Estimates for ideal, clean interfaces

formula & method & remark & result \\
\hline
tetragonal CuAl2(211)/rhombohedral KLaO2(0001) & estimated r2SCAN+rVV10 & this method failed a lab check: work of separation & ideal work of separation (W_sep) 0.5 J/m^2 \\
cubic TmAu(100)/tetragonal Zr3GeO8(001) & estimated r2SCAN+rVV10 & this method failed a lab check: work of separation & ideal work of separation (W_sep) 3.31 J/m^2 \\
rhombohedral Sb(0001)/tetragonal AuI(001) & estimated r2SCAN+rVV10 & this method failed a lab check: work of separation & ideal work of separation (W_sep) 0.21 J/m^2 \\
cubic CdS(111)B/cubic AlAs(111)A & estimated r2SCAN+rVV10 & - & ideal work of separation (W_sep) 2.05 J/m^2 \\
F-43m GaP(111)A on P63/mmc TlInS2(0001) & estimated r2SCAN+rVV10 & - & ideal work of separation (W_sep) 0.4 J/m^2 \\
Pm-3m TiRu(100) on Fd-3m ZnFe2O4(100) & estimated r2SCAN+rVV10 & this method failed a lab check: work of separation & ideal work of separation (W_sep) 4.38 J/m^2 \\
Ru(0001) on KBr(110) (rock salt structure) & estimated r2SCAN+rVV10 & this method failed a lab check: a work of adhesion's change between two substrates & separation work 0.69 J/m^2 \\
orthorhombic FeAl3Si2(001)/cubic LaMg2(100) & estimated r2SCAN+rVV10 & - & ideal work of separation (W_sep) 2.99 J/m^2 \\
cubic Rb2Te(110)/rhombohedral RbTbSe2(10-14) & estimated r2SCAN+rVV10 & - & ideal work of separation (W_sep) 0.32 J/m^2 \\
cubic YSe(100)/SiO2(100) (P4_12_12) & estimated r2SCAN+rVV10 & this method failed a lab check: work of separation & ideal work of separation (W_sep) 2.45 J/m^2 \\
cubic Nb3Pt(100)/NaCl-type HgPo(100) & estimated r2SCAN+rVV10 & - & ideal work of separation (W_sep) 2.61 J/m^2 \\
cubic BaZrO3(100)/cubic AgSbF6(100) & estimated r2SCAN+rVV10 & - & ideal work of separation (W_sep) 1.1 J/m^2 \\
TiSi2(001) (Fddd)/β-TeO3(0001) & estimated r2SCAN+rVV10 & this method failed a lab check: work of separation & ideal work of separation (W_sep) 5.64 J/m^2 \\
α-Al(100)/tetragonal BaNb7O9(001) & estimated r2SCAN+rVV10 & - & ideal work of separation (W_sep) 1.12 J/m^2 \\
rutile-type RuO2(100)/cubic Rb2Te(110) & estimated r2SCAN+rVV10 & this method failed a lab check: work of separation & ideal work of separation (W_sep) 0.81 J/m^2 \\
monoclinic Pt3Si(11-1)/λ-LaBO3(011) & estimated r2SCAN+rVV10 & this method failed a lab check: work of separation & ideal work of separation (W_sep) 1.07 J/m^2 \\
tetragonal Ta2Se(001)/monoclinic TaON(111) & estimated r2SCAN+rVV10 & this method failed a lab check: work of separation & ideal work of separation (W_sep) 0.44 J/m^2 \\
cubic Ge(100)/cubic PbS(100) & estimated r2SCAN+rVV10 & - & ideal work of separation (W_sep) 0.9 J/m^2 \\
rhombohedral Ti2O3(01-12)/hexagonal YCu5(10-10) & estimated r2SCAN+rVV10 & - & ideal work of separation (W_sep) 2.05 J/m^2 \\
anti-ThCr2Si2-type La2BiO2(101)/hexagonal Nb2GaC(0001) & estimated r2SCAN+rVV10 & - & ideal work of separation (W_sep) 2.38 J/m^2 \\
Pna21 CdP2(100) on Fm-3m Na2O(110) & estimated r2SCAN+rVV10 & - & ideal work of separation (W_sep) 1.01 J/m^2 \\
Fm-3m YH2(111) on Immm Na2PtO2(010) & estimated r2SCAN+rVV10 & this method failed a lab check: work of separation & ideal work of separation (W_sep) 1.07 J/m^2 \\
rutile-type IrO2(100)/orthorhombic BaI2(001) & estimated r2SCAN+rVV10 & this method failed a lab check: work of separation & ideal work of separation (W_sep) 0.97 J/m^2 \\
cubic LaNi2(100)/tetragonal Ca2ZnN2(001) & estimated r2SCAN+rVV10 & this method failed a lab check: work of separation & ideal work of separation (W_sep) 1.77 J/m^2 \\